# Machine-learning estimates

## BaW2O12P2 in P2_1/c, #14
ML-r²SCAN shifted to the HSE06 gap results
Abbe number: 32

## AlNaP4O12 in P2_1/c, #14
ML-r²SCAN shifted to the HSE06 gap results
Abbe number: 91

## C7H19F2N3OPtS in Cc
ML-r²SCAN+rVV10 shifted to the HSE06 gap results
Abbe number: 35

## Tl2NaLuBr6 in Fm-3m
ML-r²SCAN+rVV10 shifted to the HSE06 gap results
Abbe number: 24

## NO2BF4 in P2_1/c, #14
ML-r²SCAN+rVV10 shifted to the HSE06 gap results
Abbe number: 53

## cesium silver protactinium chloride (CsAgPaCl6) in P-31c, #163
ML-r²SCAN+rVV10 shifted to the HSE06 gap results
Abbe number: 42

## Rb2NaMgCl5 in Cmcm
ML-r²SCAN+rVV10 shifted to the HSE06 gap results
Abbe number: 50

## Bi3LaO4F4 in P-1, #2
ML-r²SCAN shifted to the HSE06 gap with spin–orbit coupling results
Abbe number: 22

## NaOsH2Br8 in C2/m
ML-r²SCAN+rVV10 shifted to the HSE06 gap results
Abbe number: 6.0

## SrCdP2O7 in P2_1/c, #14
ML-r²SCAN shifted to the HSE06 gap results
Abbe number: 72

## Sr3Se2S6Cl2 in C2/c, #15
ML-r²SCAN shifted to the HSE06 gap with spin–orbit coupling results
Abbe number: 10

## Cu2CsSbCl6 in P1, #1
ML-r²SCAN+rVV10 shifted to the HSE06 gap results
Abbe number: 16

## rubidium potassium cobalt oxide (Rb4K2Co2O5) in C2/m, #12
ML-r²SCAN+U shifted to the HSE06 gap results
Abbe number: 17

## sodium silver bromide (NaAg2Br3) in Pmmn, #59
ML-r²SCAN+rVV10 shifted to the HSE06 gap results
Abbe number: 22

## Ac2CdSi2O7F2 in P-1, #2
ML-r²SCAN shifted to the HSE06 gap results
Abbe number: 62

## BiThRb3CsIF10 in R-3m, #166
ML-r²SCAN shifted to the HSE06 gap results
Abbe number: 36

## C26H42N4 in P-1, #2
ML-r²SCAN+rVV10 shifted to the HSE06 gap results
Abbe number: 28

## Lu2SO6 in P4_2/mnm, #136
ML-r²SCAN shifted to the HSE06 gap results
Abbe number: 59

## KInCl2F2 in P21
ML-r²SCAN shifted to the HSE06 gap results
Abbe number: 45

## francium lead cadmium fluoride (Fr2PbCdF6) in Fm-3m, #225
ML-r²SCAN shifted to the HSE06 gap results
Abbe number: 41

## rubidium aluminum hydride (Rb2AlH5) in P4/mmm, #123
ML-r²SCAN shifted to the HSE06 gap results
Abbe number: 26

## thallium vanadium nickel fluoride (Tl2VNiF8) in R-3, #148
ML-r²SCAN+U shifted to the HSE06 gap results
Abbe number: 29

## C11H10P2O5Se in P-1, #2
ML-r²SCAN+rVV10 shifted to the HSE06 gap results
Abbe number: 18

## Na2MgCdCl6 in P21/c
ML-r²SCAN shifted to the HSE06 gap results
Abbe number: 42